Learned estimates of DFT results for real and hypothetical materials

* RuPtBaO₆ in P312: ML-DFT-HSE06 estimated energy band gap 0.75 eV
* WNi₂O₆ in Pbcn: ML-DFT-HSE06 estimated energy band gap 1.67 eV
* CdSnS₂ in P4₂/mnm: ML-DFT-HSE06 estimated energy band gap 1.26 eV
* Sr₂SiO₄ in P2₁/c: ML-DFT-HSE06 estimated energy band gap 6.35 eV
* Cd₈HgMg₇S₈Se₈ in P1: ML-HSEsol estimated energy band gap 2.35 eV
* LaFe₃Y₄O₁₂ in R32: ML-DFT-HSE06 estimated energy band gap 3.78 eV
* InSc₂Na₃O₆ in C2/m: ML-GW (G₀W₀@r2SCAN) estimated energy band gap 6.12 eV
* AlKTeS in C2/c: ML-DFT-HSE06 estimated energy band gap 3.40 eV
* Na₂Hf₂S₅·10H₂O in C2: ML-DFT-HSE06 estimated energy band gap 4.87 eV
* In₄PtRh in P4/mmm: ML-DFT-HSE06 estimated energy band gap 0.00 eV
* Ba6Ni7F26 in Cm: ML-DFT-HSE06 estimated energy band gap 5.97 eV
* Ga₃InS₅ in I4̄3m: ML-DFT-HSE06 estimated energy band gap 2.95 eV
* KEuAsO3 in P21/c: ML-DFT-HSE06 estimated energy band gap 2.35 eV
* SnZn₈Si₁₆O₄₇ in P1: ML-DFT-HSE06 estimated energy band gap 4.85 eV
* ZnCaSiS₄ in Pnma: ML-HSEsol estimated energy band gap 4.00 eV
* Sc₃MgY₃S₈ in R3̄m: ML-DFT-HSE06 estimated energy band gap 0.00 eV
* Cu₂CoV₇Te₁₂Se₂ in P1̄: ML-DFT-HSE06 estimated energy band gap 0.00 eV
* CuAlC₆ in P3̄m1: ML-DFT-HSE06 estimated energy band gap 0.12 eV
* PdCoSeO₆ in P3̄1c: ML-DFT-HSE06 estimated energy band gap 2.80 eV
* C₁₄H₈N₆O₂ in P2₁/c: ML-DFT-HSE06 estimated energy band gap 3.33 eV
* Ag2TaSbO6 in P21/c: ML-DFT-HSE06 estimated energy band gap 3.20 eV
* GaK₃S₃ in P2₁/c: ML-HSE06 with spin-orbit coupling estimated energy band gap 3.94 eV
* Rb3MnGe2Se6 in P-1: ML-DFT-HSE06 estimated energy band gap 1.28 eV
* Tl2In2TeO6 in C2/m: ML-DFT-HSE06 estimated energy band gap 2.24 eV
* CoCaBaO₄ in P2₁/m: ML-DFT-HSE06 estimated energy band gap 3.18 eV
* Mg3AlAg2Bi3O12 in P3: ML-DFT-HSE06 estimated energy band gap 1.01 eV
* TaLa₇O₁₆ in P2₁: ML-DFT-HSE06 estimated energy band gap 4.16 eV
* Ca2Zn(BO3)2 in C2/m: ML-DFT-HSE06 estimated energy band gap 5.93 eV
* Al₂GeTe in Pmc2₁: ML-DFT-HSE06 estimated energy band gap 1.42 eV
* IrNaFrF₇ in Imm2: ML-DFT-HSE06 estimated energy band gap 2.23 eV
* Ba2CaIn3GeSe5S4 in P1: ML-HSE06+D3 estimated energy band gap 1.56 eV
* Rb₂SrSiSe₄ in I4̄2m: ML-DFT-HSE06 estimated energy band gap 3.45 eV